diamond (001) contacted by PdSn$_3$ was studied in ML-r2SCAN with HSE06 band edges (remark: this method failed a lab check), where its electron barrier height equals 4.57 eV.

Sn3Ge3As8 (R-3m) was studied in ML-r²SCAN, where its estimated band gap equals 0.00 eV.